Estimates only: a machine-learned model predicted what each named method would give, and no value below is a calculation or measurement. Some random noise has been added.

ML-predicted r2SCAN+rVV10 relaxed film-substrate work of separation for In(101) on B-terminated TaB₂(0001) with 12.1 Cr atoms per square nanometre where the two meet (remark: this method has passed no lab check, and failed one on pairs that react): about 3.13 J m⁻².
Within ML-predicted r2SCAN+rVV10, the relaxed adhesion energy (work per area to split the interface, minimized over which surface keeps the impurity) for an interface holding 8.7 Zr atoms per square nanometre between Sn(100) and LaOBr(001) (remark: this method failed a lab check: a work of adhesion's change between two substrates) comes to 0.6 J m⁻².
Here the relaxed work of separation (impurity left on the energetically preferred surface) for an interface holding 0.38 ML of B between Al₃Sc(111) and B-terminated VB₂(0001) (remark: this method has passed no lab check, and failed one on pairs that react) is given by ML-predicted r2SCAN+rVV10 as 2.32 J m⁻².
Applied to the TiN(001)/TaN-terminated Ta₂N(112̄1) boundary decorated with 9.8 Cr atoms per square nanometre (remark: this method has passed no lab check, and failed one on pairs that react), ML-predicted r2SCAN+rVV10 gives the relaxed work of adhesion as 3.79 J m⁻².
The value we adopt for the ML-predicted r2SCAN relaxed separation work of the Au(111)/IrO₂(110) boundary decorated with 13.3 atoms/nm² of F (remark: not checked against measurements) is about 1.66 J m⁻².
Based on ML-predicted r2SCAN+rVV10, the relaxed work of adhesion for LiNbO₃(112̄0) coated with Cd(0001), with 1.2e15 C atoms per square centimetre at the boundary (remark: this method failed a lab check: a work of adhesion's change between two substrates) is estimated at 0.5 J m⁻².
With the ML-predicted r2SCAN+rVV10 functional, the separation energy per unit area (after relaxation, impurity kept on the side that minimizes the energy) for Ag(111) on rock salt-structured TaN(001) with 0.56 ML of Cr where the two meet (remark: this method has passed no lab check, and failed one on pairs that react) works out to 3.41 J m⁻².
